Task: estimate the ML-r²SCAN result for amorphous As62Al38 oxide (remark: a learned potential made the glass).
Answer: predicted gap with tail states 3.54 eV

Task: estimate the ML-r²SCAN+rVV10 result for glassy 55Sc2O3–45Y2O3 (mol%) (remark: a learned potential made the glass).
Answer: density 4.50 g/cm³

Q: What does ML-r²SCAN give for the Ti host with Au solute at T = 750 K?
A: The free energy of segregation to grain boundaries is -0.33 eV.

Q: What does ML-r²SCAN+rVV10 give for ScAg2Te3 (No. 12)?
A: The predicted band gap is 0.00 eV.

Q: What does ML-r²SCAN with HSE06 band edges give for a N-for-O substitution (N_{O}) in LaSbO4 (No. 14) (remark: further charges may be stable)?
A: The transition level above valence band (+1/0) is 1.09 eV.

Task: estimate the ML-r²SCAN+rVV10 result for LiMgIn3Bi4 (P-43m).
Answer: shear modulus 16.4 GPa

Task: estimate the ML-r²SCAN result for Au2MnZr (No. 194).
Answer: plasma frequency 3.22 eV

Q: What does ML-r²SCAN give for the Al host with Mo solute at T = 450 K?
A: The free energy of segregation to grain boundaries is -0.36 eV.